- zirconium vanadium phosphide (ZrVP) [Pnma, no. 62]: ML-r2SCAN Poisson's ratio σ 0.24
- hafnium molybdenum silicide (HfMo5Si2) [P-4m2, no. 115]: ML-r2SCAN energy of the lowest-lying plasmon 22 eV
- Nd5Mn3Zn3Bi3AsS16 [Pm, no. 6], evaluated at temperature T = 300 K: ML-r2SCAN percentage contribution of four-phonon processes to the scattering of heat-carrying phonons 11
- rubidium vanadium oxide (Rb2V3O8) [P4bm, no. 100]: ML-HSE06, on the structure from r²SCAN+U, of the electrons alone, at long wavelengths refractive index 1.8